| crystal | symmetry | case | functional | remark | result |
|---|---|---|---|---|---|
| ScPdSb(100)/TiO<sub>2</sub>(110) (P4<sub>2</sub>/mnm) junction | - | - | ML-r2SCAN+rVV10 with HSE06 band edges | - | valence offset (film less substrate) 3.27 eV |
| ZnB4Sb3(100) slab | P2, no. 3 | - | ML-r2SCAN+rVV10 | - | work function 4.56 eV |
| Sr2SiS4 | Pnma | interstitial Si | ML-r2SCAN with HSE06 band edges | further charges may be stable | transition level above valence band (0/-1) 2.89 eV |
| hexagonal AlCr<sub>2</sub>ZrC<sub>2</sub> | P6<sub>3</sub>/mmc | neutral missing Al atom, Al-rich | ML-r2SCAN meta-GGA | - | formation energy 2.68 eV |
| ScMg3Zr3 | P63/m | - | ML-r2SCAN meta-GGA | - | formation energy 0.03 eV per atom |
| Na(110)/Ti-terminated Ti<sub>3</sub>AlC<sub>2</sub>(0001) (312 MAX structure) stack | - | - | ML-r2SCAN+rVV10 | this method failed a lab check | work of separation 1.39 J/m² |
| orthorhombic Sc<sub>2</sub>Sr<sub>2</sub>O<sub>5</sub> | Pmma | - | ML-HSE06 hybrid DFT | - | predicted band gap 4.32 eV |
| monoclinic LaTi<sub>12</sub>Si<sub>5</sub>Au<sub>12</sub>C<sub>9</sub> | Pm | (11-1)-oriented surface | ML-r2SCAN+rVV10 | - | work function 4.24 eV |
| Cs2Ni3Ti4O11F2 | I4/mmm | (001) surface | ML-r2SCAN+rVV10 | - | ionization potential 2.51 eV |
| monoclinic Sr<sub>3</sub>P<sub>14</sub> | P2<sub>1</sub>/c | (012)-oriented surface, from the bulk band edges | ML-r2SCAN meta-GGA | - | ionization potential 4.98 eV |
| monoclinic C<sub>24</sub>H<sub>18</sub>Mn<sub>2</sub>F<sub>2</sub>N<sub>4</sub>O<sub>3</sub> | C2 | - | ML-HSE06 hybrid DFT | - | predicted band gap 3.69 eV |
| Hf3Sc3In2C4 | C2/m | (021) surface | ML-r2SCAN meta-GGA | - | work function 3.63 eV |
| orthorhombic LaPSe | Pnma | - | ML-r2SCAN meta-GGA | - | electronic permittivity by r2SCAN 10.2 |
| AgCdInSe3 | Cm | - | ML-r2SCAN+rVV10 | without LO-TO splitting | highest zone-center phonon frequency 221 cm⁻¹ |
| Y3Tm9W2O24 | Cc | (010) surface, from the bulk band edges | ML-r2SCAN meta-GGA | 4f levels left out | ionization potential 6.06 eV |
| Li(110) on HfSiO4(101) (zircon structure) | - | - | ML-r2SCAN+rVV10 | this method failed a lab check | work of separation 1.54 J/m² |
| SiO<sub>2</sub>–Al<sub>2</sub>O<sub>3</sub>–Sc<sub>2</sub>O<sub>3</sub>–Y<sub>2</sub>O<sub>3</sub> glass (61.1 mol% SiO<sub>2</sub>, 16.7 mol% Al<sub>2</sub>O<sub>3</sub>, 13.2 mol% Sc<sub>2</sub>O<sub>3</sub>, 9 mol% Y<sub>2</sub>O<sub>3</sub>) | - | - | ML-HSE06 hybrid DFT | a learned potential made the glass | predicted gap with tail states 5.67 eV |
| triclinic ordered Cs<sub>0.75</sub>Rb<sub>0.75</sub>Na<sub>0.5</sub>ZnH<sub>4</sub> | P-1 | - | ML-HSE06 hybrid DFT | - | predicted band gap 4.62 eV |
| Pm-3m CoGa(110) on P-3m1 SnSe2(0001) | - | - | ML-r2SCAN+rVV10 with HSE06 band edges | this method failed a lab check | electron barrier 0.16 eV |
| Ga2Ge | P4/mmm | - | ML-r2SCAN, from the Fermi surface | - | mean plasma frequency 9.49 eV |
| tetragonal FeAl<sub>4</sub>Sc<sub>3</sub> | P-4 | - | ML-DFT (PBEsol) | - | formation energy -0.38 eV per atom |
| ScPSe<sub>4</sub> (2L) | - | - | ML-r2SCAN+rVV10 | this method failed a lab check | work of separation 0.249 J/m² |
| TaO<sub>2</sub>(110) contact to AgCoO<sub>2</sub>(0001) | - | - | ML-r2SCAN+rVV10 with HSE06 band edges | this method failed a lab check | electron barrier 1.55 eV |
| Ti2Cu5Ge | P-4m2 | (112) surface | ML-RPBE | - | adsorption energy of N by RPBE -1.41 eV |
| GdScO<sub>3</sub>(001)/La<sub>2</sub>Si<sub>2</sub>O<sub>7</sub>(011) junction | - | - | ML-r2SCAN+rVV10 with HSE06 band edges | 4f levels left out | valence offset (film less substrate) 0.66 eV |
| GaAs–SiSn (Sn fraction 0.125) heterointerface, strained to InP (001) | - | - | ML-HSE06 with spin–orbit coupling | this method failed a lab check | hole barrier from the first layer into the second -0.03 eV |
| Fddd TiGe2(001) on Pbam Ca2SnO4(010) | - | - | ML-r2SCAN+rVV10 with HSE06 band edges | this method failed a lab check | electron barrier 0.94 eV |
| V(110)/LiNbO<sub>3</sub>(11−20) (lithium niobate structure) stack | - | - | ML-r2SCAN+rVV10 with HSE06 band edges | - | electron barrier 0.71 eV |
| Te<sub>2</sub>O<sub>5</sub>(100) covered by Nb<sub>2</sub>Se<sub>9</sub>(001) | - | - | ML-r2SCAN+rVV10 | this method failed a lab check | work of separation 0.82 J/m² |
| orthorhombic Ba<sub>4</sub>B<sub>11</sub>O<sub>20</sub>F | Cmc2<sub>1</sub> | - | ML-r2SCAN meta-GGA | - | hole mass 12.0 m_e |
| orthorhombic Zr<sub>2</sub>Ca<sub>5</sub>Sb<sub>6</sub> | Pbam | (010)-oriented surface, from the bulk band edges | ML-r2SCAN+rVV10 | - | ionization potential 3.39 eV |
| orthorhombic ZnNiLa | Pnma | - | ML-PBEsol with spin–orbit coupling | - | resistivity at 300 K 71 μΩ cm |